ML estimates for possibly hypothetical materials (not calculations).

With ML-GW (G₀W₀@r2SCAN), we obtain for Na8SnO6 (sodium tin oxide) [P6_3cm, hexagonal] a predicted VBM–CBM gap of 4.25 eV.